Learned estimates of DFT results for possibly hypothetical materials (not simulated directly).

With ML-r²SCAN, we obtain for the (001) surface of CeCr2Si2N [P4/mmm] a nitrogen adsorption energy calculated with the r²SCAN functional of -1.3 eV.

With ML-r²SCAN, we obtain for the (210) facet of orthorhombic ZrCuGe (zirconium copper germanide) [No. 62] a hydrogen adsorption energy calculated with the r²SCAN functional of -0.6 eV.